These calculated values have been blurred a little, so none is exact.

In this work, the hole barrier from the first layer into the second for BaSn₀.₅Ti₀.₅O₃/LaScO₃, (001) orientation, at the in-plane lattice constant of KTaO₃ at the approximate dielectric-dependent hybrid + spin-orbit coupling level is about -0.34 eV.
Here the binding energy (positive if they attract) (C_N(-1) + P_Si(-1) → C_N–P_Si(-2)) for C on N's site next to P on Si's site in Si2N2O (Cmc21) is given by approximate HSE06 as about -0.4 eV.
The predicted segregation energy (from the interior of In0.5Ga0.5P) for Mn in place of Ga or In at the interface of In0.5Ga0.5P on GaAs(001) (1.56×10¹⁴ per cm²), using approximate HSE06, is -0.09 eV.
The top of the highest hop in which the guest moves obtained with approximate r²SCAN for vacancy-assisted diffusion of substitutional zinc on gallium sites in zinc-blende gallium(III) antimonide (F-43m, No. 216, charge state -4) (remark: The guest and the vacancy have formal charges of one sign, so they may repel, and be kept together only by the definition) is 1.5 eV.
Next is Moᵢ migration in rhombohedral lanthanum aluminium oxide (R-3c, No. 167, charge state +2, unpaired electrons: 4) (remark: If the spin changes on the way, to 2 unpaired electrons, the barrier in r2SCAN could be as low as 0.89 eV; If the spin changes on the way, to 2 unpaired electrons, the barrier in HSE06 could be as low as 0.89 eV; If the spin changes on the way, to 0 unpaired electrons, the barrier in r2SCAN in the smaller cell could be as low as 1.03 eV; In r2SCAN, in the smaller cell, this record's own spin lies at only 1.24 eV at the highest saddle of the path with 0 unpaired electrons), where approximate HSE06 puts the migration barrier (in all three dimensions) at 2.37 eV.
Estimated segregation energy (from the interior of AlAs) for Cd replacing Al or Ga at the interface of AlAs grown on GaAs(001) (1.56×10¹⁴ cm⁻²) (approximate r²SCAN): -0.12 eV.
Modelling ML arsenene contacted by Pt (111) with approximate r2SCAN+rVV10, one finds that the unrelaxed work of separation is 1.8 J/m².
We report the approximate r²SCAN segregation energy at the deepest site for Ir with Cd in solid solution (550 K) as about -1.2 eV.
System: the WTeS/Mo₀.₅W₀.₅Te₂ vdW heterojunction (remark: this method failed a lab check: barrier for holes); functional: approximate r2SCAN+rVV10 with HSE06 band edges; hole barrier from the lower sheet into the upper: 1.2 eV.
Note that the approximate r2SCAN (VASP, relaxed) segregation energy from the bulk for substitutional B on Si site 2 (1 Ge and 3 Si neighbors) in layer 3 of the a-Ti₀.₃₃(Si,Ge)0.67/Si₀.₅Ge₀.₅ interface (sample 4) is -0.04 eV.
Next is Sb in place of N at the interface of In0.25Ga0.75N on GaN(0001) (2.85×10¹⁴ per cm²), where approximate r²SCAN puts the energy relative to the main interface site (in place of N, in the sixth atomic layer of GaN) at 0.7 eV.
Note on P4/nmm HfSiS(001) on P63mc CdSe(10-10) (remark: this method failed a lab check: a barrier's change between two metals on one substrate): hole barrier with approximate r2SCAN+rVV10 with HSE06 band edges is 0.9 eV.
